According to ML-r2SCAN meta-GGA, Fe4Cu3Te2S9 (Pm) has a volume-specific absorption cross-section σ_abs/V of a small sphere in H₂O (400–700 nm) of 16.5 μm²/μm³.
According to ML-r2SCAN meta-GGA, Ba3Ca4LaTa3Nb (Pmmm) has a volume-specific absorption cross-section σ_abs/V of a small sphere in H₂O (400–700 nm) of 29.5 μm²/μm³.
At the ML-r2SCAN meta-GGA level, Ba3Sr3Mg6Al2 (Cm) shows a volume-specific absorption cross-section σ_abs/V of a small sphere in H₂O (400–700 nm) of 29.6 μm²/μm³.
At the ML-r2SCAN meta-GGA level, PrMg4Zn2 (P21212) shows a volume-specific absorption cross-section σ_abs/V of a small sphere in H₂O (400–700 nm) of 14.7 μm²/μm³.